formula & space group & theory & smallest intraband plasma frequency [eV] \\
\hline
Ta₆Re₉Au₅C₅ & P-3m1 & ML-r2SCAN & 2.2 \\